According to ML-DFT (r2SCAN), the (110) facet of orthorhombic AgMg2GaS4 (silver magnesium gallium sulfide) (Pmn2_1) has a VBM depth below vacuum of 6.17 eV.
At the ML-DFT (r2SCAN) level, the (100) facet of monoclinic BiTaO4 (bismuth tantalum oxide) (Cm) shows a VBM depth below vacuum of 6.20 eV.
According to ML-DFT (r2SCAN), the (100) surface of Li3NbO4 (I-43m) has a VBM depth below vacuum of 6.25 eV.
At the ML-r2SCAN+rVV10 level, the (010) facet of orthorhombic CdZn2S3 (cadmium zinc sulfide) (Cmc2_1) shows a VBM depth below vacuum of 6.34 eV.
At the ML-DFT (r2SCAN) level, the (101) facet of tetragonal Tl2Ba3Mo3Re2O20 (I4_1/a) shows a VBM depth below vacuum of 6.31 eV.
At the ML-r2SCAN+rVV10 level, the (10-12) surface of Bi2Sn2Te2Se3 (P-3m1) shows a VBM depth below vacuum of 4.74 eV.
At the ML-r2SCAN+rVV10 level, the (100) surface of CuScS2 (Pnma) shows a VBM depth below vacuum of 5.81 eV.
At the ML-DFT (r2SCAN) level, the (110) facet of orthorhombic BaGa2O4 (barium gallium oxide) (Pna2_1) shows a VBM depth below vacuum of 5.11 eV.
At the ML-DFT (r2SCAN) level, the (350) facet of orthorhombic Sr7CaSi7Ag16SnSe32 (Cmc2_1) shows a VBM depth below vacuum of 5.09 eV.
According to ML-DFT (r2SCAN), the (013) surface of LiU4Cu3W8O32 (P-1) has a VBM depth below vacuum of 4.91 eV.
According to ML-r2SCAN+rVV10, the (010) facet of monoclinic NaGaTeS (Cc) has a VBM depth below vacuum of 5.56 eV.
According to ML-r2SCAN+rVV10, the (11-1) facet of monoclinic BiGaCr2S6 (bismuth gallium chromium sulfide) (P2_1/m) has a VBM depth below vacuum of 5.43 eV.
At the ML-DFT (r2SCAN) level, the (001) facet of tetragonal AlTaO4 (aluminum tantalum oxide) (I4_1md) shows a VBM depth below vacuum of 7.39 eV.
According to ML-DFT (r2SCAN), the (111) facet of cubic WN2 (tungsten nitride) (Fm-3m) has a VBM depth below vacuum of 6.13 eV.
At the ML-r2SCAN+rVV10 level, the (010) facet of monoclinic K2ZnSiO4 (Pc) shows a VBM depth below vacuum of 4.50 eV.
According to ML-DFT (r2SCAN), the (100) facet of cubic MgTe (magnesium telluride) (Fm-3m) has a VBM depth below vacuum of 5.12 eV.
According to ML-r2SCAN+rVV10, the (11-23) surface of Sr2Li10Al3Bi7 (P63mc) has a VBM depth below vacuum of 3.76 eV.
At the ML-r2SCAN+rVV10 level, the (110) facet of tetragonal KAlSnS4 (potassium aluminum tin sulfide) (I-4) shows a VBM depth below vacuum of 5.88 eV.
At the ML-r2SCAN+rVV10 level, the (110) facet of tetragonal CsGaTe2 (cesium gallium telluride) (I-42d) shows a VBM depth below vacuum of 4.67 eV.
At the ML-r2SCAN+U level, the (10-3) facet of monoclinic W2O3(PO4)2 (P2_1/m) shows a VBM depth below vacuum of 8.89 eV.
At the ML-r2SCAN+rVV10 level, the (001) facet of monoclinic K2Se2O7 (C2/c) shows a VBM depth below vacuum of 7.44 eV.
According to ML-DFT (r2SCAN), the (120) facet of orthorhombic ZnTiSe3 (zinc titanium selenide) (Pnma) has a VBM depth below vacuum of 5.65 eV.
According to ML-r2SCAN+rVV10, the (001) facet of orthorhombic Ag3AsS4 (Pmn2_1) has a VBM depth below vacuum of 5.71 eV.
According to ML-r2SCAN+rVV10, the (001) surface of SrHI (P4/nmm) has a VBM depth below vacuum of 6.59 eV.